Predictions of a model fitted to DFT for known or invented materials:

Within ML-r²SCAN, Cu8ScYLa7Ca7 (space group No. 160) (remark: probably metallic, and in good metals electrons carry most of the heat) is found to have a minimum lattice thermal conductivity κ_min of 0.395 W/(m K). CrAlSi (space group R-3) was studied in ML-r²SCAN (remark: probably metallic, and in good metals electrons carry most of the heat), where its minimum lattice thermal conductivity κ_min equals 1.80 W/(m K). Hf6C3N2 (space group C2/m) was studied in ML-r²SCAN (remark: probably metallic, and in good metals electrons carry most of the heat), where its minimum lattice thermal conductivity κ_min equals 1.28 W/(m K). Ga4Pt6Ca (space group No. 187) was studied in ML-r²SCAN (remark: probably metallic, and in good metals electrons carry most of the heat), where its minimum lattice thermal conductivity κ_min equals 0.688 W/(m K). Within ML-r²SCAN, Ru2ScSb2 (space group No. 139) (remark: probably metallic, and in good metals electrons carry most of the heat) is found to have a minimum lattice thermal conductivity κ_min of 0.666 W/(m K). Within ML-r²SCAN, RuCo2CaO6 (space group No. 14) is found to have a minimum lattice thermal conductivity κ_min of 1.60 W/(m K). Within ML-r2SCAN+rVV10, Sn3TeS2 (space group P-3m1) (remark: probably metallic, and in good metals electrons carry most of the heat) is found to have a minimum lattice thermal conductivity κ_min of 0.557 W/(m K). Within ML-r²SCAN, CaLaAg4 (space group Imm2) (remark: probably metallic, and in good metals electrons carry most of the heat) is found to have a minimum lattice thermal conductivity κ_min of 0.424 W/(m K). Within ML-r²SCAN, Sc2GeTe3Se (space group No. 119) is found to have a minimum lattice thermal conductivity κ_min of 0.493 W/(m K). Within ML-r2SCAN+rVV10, Gd4Tl2Cu2B6S9 (space group P-1) is found to have a minimum lattice thermal conductivity κ_min of 0.645 W/(m K). Within ML-r2SCAN+U, Fe2InScF12 (space group No. 148) is found to have a minimum lattice thermal conductivity κ_min of 0.97 W/(m K). Zn2Li9Re (space group No. 123) was studied in ML-r²SCAN (remark: probably metallic, and in good metals electrons carry most of the heat), where its minimum lattice thermal conductivity κ_min equals 0.767 W/(m K). WPdNb (space group Cmcm) was studied in ML-r²SCAN (remark: probably metallic, and in good metals electrons carry most of the heat), where its minimum lattice thermal conductivity κ_min equals 0.89 W/(m K). Within ML-r²SCAN, NiLuSi2 (space group No. 63) (remark: probably metallic, and in good metals electrons carry most of the heat) is found to have a minimum lattice thermal conductivity κ_min of 1.01 W/(m K). Cu2Ba9GeC2N2 (space group No. 1) was studied in ML-r2SCAN+rVV10 (remark: probably metallic, and in good metals electrons carry most of the heat), where its minimum lattice thermal conductivity κ_min equals 0.299 W/(m K). Within ML-r2SCAN+rVV10, DyTaSe4 (space group No. 74) is found to have a minimum lattice thermal conductivity κ_min of 0.434 W/(m K). V3RuCo2 (space group No. 123) was studied in ML-r²SCAN (remark: probably metallic, and in good metals electrons carry most of the heat), where its minimum lattice thermal conductivity κ_min equals 1.40 W/(m K). Within ML-r²SCAN, PtPdCa2 (space group No. 123) (remark: probably metallic, and in good metals electrons carry most of the heat) is found to have a minimum lattice thermal conductivity κ_min of 0.542 W/(m K). Within ML-r²SCAN, Y8MgAl9Ni15 (space group P-62m) (remark: probably metallic, and in good metals electrons carry most of the heat) is found to have a minimum lattice thermal conductivity κ_min of 0.93 W/(m K). Within ML-r2SCAN+U, Bi2CaO6 (space group No. 1) is found to have a minimum lattice thermal conductivity κ_min of 0.89 W/(m K). Rb2C2 (space group No. 142) was studied in ML-r²SCAN, where its minimum lattice thermal conductivity κ_min equals 0.394 W/(m K). Within ML-r²SCAN, SnIn2CaO6 (space group No. 146) is found to have a minimum lattice thermal conductivity κ_min of 1.29 W/(m K). MgAl2Te2Se10S (space group P32) was studied in ML-r2SCAN+rVV10, where its minimum lattice thermal conductivity κ_min equals 0.389 W/(m K). GaInDy (space group No. 194) was studied in ML-r²SCAN (remark: probably metallic, and in good metals electrons carry most of the heat), where its minimum lattice thermal conductivity κ_min equals 0.592 W/(m K).